# Predictions of a model fitted to DFT for possibly hypothetical materials

[ML-r²SCAN+rVV10 with HSE06 band edges] 1L-MoS2/Cu3Au(111) interface (remark: this method failed a lab check): Φ_Bn = 0.50 eV
[ML-r²SCAN+rVV10 with HSE06 band edges] monolayer BiOBr on NiTe2 (remark: this method failed a lab check): Φ_Bn = -0.15 eV
[ML-r²SCAN+rVV10 with HSE06 band edges] monolayer TiS3 on Ti2CCl2 (remark: this method failed a lab check): Φ_Bn = 0.33 eV
[ML-r²SCAN+rVV10 with HSE06 band edges] 1L-h-BN/In(001) interface (remark: this method failed a lab check): Φ_Bn = 2.61 eV
[ML-r²SCAN+rVV10 with HSE06 band edges] 1L-TiS3/Fe(110) interface (remark: this method failed a lab check): Φ_Bn = 0.06 eV
[ML-r²SCAN+rVV10 with HSE06 band edges] 1L-BiOI/Ag(100) interface (remark: this method failed a lab check): Φ_Bn = -0.57 eV
[ML-r²SCAN+rVV10 with HSE06 band edges] 1L-SnO/Cu(100) interface (remark: this method failed a lab check): Φ_Bn = 1.59 eV
[ML-r²SCAN+rVV10 with HSE06 band edges] 1L-ZrNCl/NbSe2 interface (remark: this method failed a lab check): Φ_Bn = 1.13 eV
[ML-r²SCAN+rVV10 with HSE06 band edges] 1L-MoSe2/TiN(110) interface (remark: this method failed a lab check): Φ_Bn = 0.42 eV
[ML-r²SCAN+rVV10 with HSE06 band edges] 1L-BiOCl/NbN(100) interface (remark: this method failed a lab check): Φ_Bn = -0.64 eV
[ML-r²SCAN+rVV10 with HSE06 band edges] 1L-SnO/Pt3Sn(111) interface (remark: this method failed a lab check): Φ_Bn = 1.53 eV
[ML-r²SCAN+rVV10 with HSE06 band edges] monolayer PdSe2 on WSi2(110) (remark: this method failed a lab check): Φ_Bn = 0.87 eV
[ML-r²SCAN+rVV10 with HSE06 band edges] 1L-SnS2/Cu(110) interface (remark: this method failed a lab check): Φ_Bn = 0.56 eV
[ML-r²SCAN+rVV10 with HSE06 band edges] 1L-Bi2Se3/Pd(110) interface (remark: this method failed a lab check): Φ_Bn = -0.43 eV
[ML-r²SCAN+rVV10 with HSE06 band edges] monolayer ZrS2 on PdTe2 (remark: this method failed a lab check): Φ_Bn = 0.30 eV
[ML-r²SCAN+rVV10 with HSE06 band edges] 1L-ZrNCl/Ir(110) interface (remark: this method failed a lab check): Φ_Bn = 0.12 eV
[ML-r²SCAN+rVV10 with HSE06 band edges] 1L-HfS2/Os(0001) interface (remark: this method failed a lab check): Φ_Bn = 0.44 eV
[ML-r²SCAN+rVV10 with HSE06 band edges] 1L-h-BN/As(0001) interface (remark: this method failed a lab check): Φ_Bn = 3.28 eV
[ML-r²SCAN+rVV10 with HSE06 band edges] 1L-PtS2/Mo(111) interface (remark: this method failed a lab check): Φ_Bn = 1.74 eV
[ML-r²SCAN+rVV10 with HSE06 band edges] 1L-ZrS3/Mg(0001) interface (remark: this method failed a lab check): Φ_Bn = 0.01 eV
[ML-r²SCAN+rVV10 with HSE06 band edges] monolayer WSi2N4 on Ru(10-11) (remark: this method failed a lab check): Φ_Bn = 0.61 eV
[ML-r²SCAN+rVV10 with HSE06 band edges] 1L-phosphorene/TiN(100) interface (remark: this method failed a lab check): Φ_Bn = 0.11 eV
[ML-r²SCAN+rVV10 with HSE06 band edges] monolayer PdSe2 on VTe2 (remark: this method failed a lab check): Φ_Bn = 1.18 eV
[ML-r²SCAN+rVV10 with HSE06 band edges] 1L-MoSe2/ZrC(100) interface (remark: this method failed a lab check): Φ_Bn = 0.34 eV